Estimates from a network trained on simulations for possibly hypothetical materials:

With ML-r2SCAN+rVV10 with HSE06 band edges, we obtain for the P63/mmc WS2(0001)/I-42d CuGaSe2(110) heterointerface a barrier height for holes going from WS2 to CuGaSe2 of 0.17 eV.
With ML-r2SCAN+rVV10 with HSE06 band edges, we obtain for the F-43m CdS(110)/F-43m ZnS(110) heterointerface a barrier height for holes going from CdS to ZnS of -0.06 eV.
With ML-r2SCAN+rVV10 with HSE06 band edges, we obtain for Pnma NaMgF3(001) on Fm-3m HfO2(110), fit 2 a barrier height for holes going from NaMgF3 to HfO2 of -3.60 eV.
With ML-r2SCAN+rVV10 with HSE06 band edges, we obtain for the R-3m Ba3Nb2O8(0001)/R-3c Al2O3(0001) heterointerface a barrier height for holes going from Ba3Nb2O8 to Al2O3 of -0.21 eV.
With ML-r2SCAN+rVV10 with HSE06 band edges, we obtain for Pnma Sb2S3(100) on C2/c ZnSiO3(100) a barrier height for holes going from Sb2S3 to ZnSiO3 of 1.86 eV.
Calculations on the Fm-3m LiCl(100)/P63/mmc MoS2(0001) heterointerface with ML-r2SCAN+rVV10 with HSE06 band edges yield a barrier height for holes going from LiCl to MoS2 of -2.20 eV.
Calculations on the Ima2 Ba2In2O5(100)/Pm-3m PbTiO3(100) heterointerface, lattice match 3 with ML-r2SCAN+rVV10 with HSE06 band edges yield a barrier height for holes going from Ba2In2O5 to PbTiO3 of 1.14 eV.
With ML-r2SCAN+rVV10 with HSE06 band edges, we obtain for the R-3m CsICl2(01-12)/P21/c SrNb2O6(010) heterointerface a barrier height for holes going from CsICl2 to SrNb2O6 of 0.92 eV.
Calculations on Fd-3m C(100) on Pnma Cd2GeAs4(001) with ML-r2SCAN+rVV10 with HSE06 band edges yield a barrier height for holes going from C to Cd2GeAs4 of -0.99 eV.
Calculations on Pnma LaInO3(110) on F-43m AlP(110) with ML-r2SCAN+rVV10 with HSE06 band edges yield a barrier height for holes going from LaInO3 to AlP of -1.77 eV.
Calculations on the F-43m ZnSe(110)/R-3m GeSb2Te4(0001) heterointerface with ML-r2SCAN+rVV10 with HSE06 band edges yield a barrier height for holes going from ZnSe to GeSb2Te4 of -1.32 eV.
With ML-r2SCAN+rVV10 with HSE06 band edges, we obtain for the P63mc ZnO(10-10)/P63mc CdBr2(0001) [4H polytype] heterointerface a barrier height for holes going from ZnO to CdBr2 of 1.40 eV.